{"formula": "VMnRhIr", "sg": "F-43m", "xc": "ML-r2SCAN", "predicted SOC-corrected band gap [eV]": 0.00}
{"formula": "YZnAlGe2", "sg": "P3m1", "xc": "ML-r2SCAN", "real permittivity ε′ at 633 nm": 12.2}